Ag4GeO4 (P42/n) was studied in ML-DD-r²SCANH with spin-orbit coupling, where its predicted bandgap energy equals 2.01 eV.

ZnHf2O5 (Cmcm) was studied in ML-HSE, where its predicted bandgap energy equals 5.60 eV.

Within ML-HSE, rhombohedral CdZnIn4O8 (R3m, rhombohedral) is found to have a predicted bandgap energy of 2.10 eV.

Within ML-HSE, orthorhombic Mg3WN4 (Pbca, orthorhombic) is found to have a predicted bandgap energy of 4.57 eV.